Estimated by a model fitted to DFT

crystal, symmetry, case, method, remark, result
polar orthorhombic HfO2, -, aluminum atom occupying a hafnium site paired with a sodium interstitial, ML-estimated HSE06, shallow levels aren't counted, "0/-1 level, VBM-referenced 5.89 eV"
α-quartz SiO2, -, K on Si's site next to P on O's site, surrogate HSE06, shallow levels aren't counted, thermodynamic charge transition level (-2/-3) from the valence band 5.95 eV
"hafnon, HfSiO4", -, nearest-neighbour pair of a vacant Hf site and the Se_O substitutional defect, ML-HSE06, shallow levels aren't counted, location of ε(+2/0) above the valence band edge 1.9 eV
InGaZnO4, P2/m, "Be in place of one Zn atom next to Sr replacing a Ga atom, an ordered alloy", ML-estimated HSE06, shallow levels aren't counted, (+1/0) level measured from the valence band maximum 0.54 eV